crystal	space group	functional	ionization potential [eV]
cesium magnesium fluoride (101̄0)	P6₃/mmc	ML-r2SCAN	6.82